According to ML-HSE06 + spin-orbit coupling, In0.125Ga0.875As/In0.8125Ga0.1875P on AlAs(001) (remark: this method failed a lab check) has a CBM of In0.8125Ga0.1875P relative to In0.125Ga0.875As of 0.07 eV.
At the ML-HSE06 + spin-orbit coupling level, GaAs0.875P0.125/Si on GaAs(110) (remark: this method failed a lab check) shows a CBM of Si relative to GaAs0.875P0.125 of -0.45 eV.
At the ML-HSE06 + spin-orbit coupling level, the Zn0.0625Cd0.9375Te–CdTe heterointerface on a (001) CdTe substrate (remark: this method failed a lab check) shows a CBM of CdTe relative to Zn0.0625Cd0.9375Te of -0.01 eV.
At the ML-HSE06 + spin-orbit coupling level, the Ge–In0.1875Al0.25Ga0.5625As heterointerface on a (001) GaAs substrate (remark: this method failed a lab check) shows a CBM of In0.1875Al0.25Ga0.5625As relative to Ge of 0.06 eV.
At the ML-HSE06 + spin-orbit coupling level, the In0.0625Al0.9375As–Al0.125Ga0.875As heterointerface on a (110) GaAs substrate (remark: this method failed a lab check) shows a CBM of Al0.125Ga0.875As relative to In0.0625Al0.9375As of -0.02 eV.
At the ML-HSE06 + spin-orbit coupling level, the Al0.0625Ga0.9375N–In0.0625Ga0.9375N heterointerface on a (0001) GaN substrate (remark: this method failed a lab check) shows a CBM of In0.0625Ga0.9375N relative to Al0.0625Ga0.9375N of -0.25 eV.
According to ML-HSE06 + spin-orbit coupling, Ge/Hg0.0625Mg0.9375S on GaAs(001) (remark: this method failed a lab check) has a CBM of Hg0.0625Mg0.9375S relative to Ge of 0.19 eV.
At the ML-HSE06 + spin-orbit coupling level, the In0.125Al0.6875Ga0.1875N–In0.3125Al0.1875Ga0.5N heterointerface on a (0001) Al0.5625Ga0.4375N substrate (remark: this method failed a lab check) shows a CBM of In0.3125Al0.1875Ga0.5N relative to In0.125Al0.6875Ga0.1875N of -1.02 eV.
According to ML-HSE06 + spin-orbit coupling, the CdS0.0625Se0.9375–Cd0.625Mg0.375Se0.9375Te0.0625 heterointerface on a (110) GaSb substrate (remark: this method failed a lab check) has a CBM of Cd0.625Mg0.375Se0.9375Te0.0625 relative to CdS0.0625Se0.9375 of 0.42 eV.
According to ML-HSE06 + spin-orbit coupling, the In0.25Ga0.75P–In0.625Al0.25Ga0.125As0.1875P0.8125 heterointerface on a (001) InP substrate (remark: this method failed a lab check) has a CBM of In0.625Al0.25Ga0.125As0.1875P0.8125 relative to In0.25Ga0.75P of 0.06 eV.
According to ML-HSE06 + spin-orbit coupling, the AlAs0.125P0.375Sb0.5–In0.9375Ga0.0625P heterointerface on a (001) GaSb substrate (remark: this method failed a lab check) has a CBM of In0.9375Ga0.0625P relative to AlAs0.125P0.375Sb0.5 of -0.41 eV.
According to ML-HSE06 + spin-orbit coupling, the In0.1875Ga0.8125As–In0.1875Al0.8125As0.25P0.75 heterointerface on a (001) AlAs0.75P0.25 substrate (remark: this method failed a lab check) has a CBM of In0.1875Al0.8125As0.25P0.75 relative to In0.1875Ga0.8125As of 0.12 eV.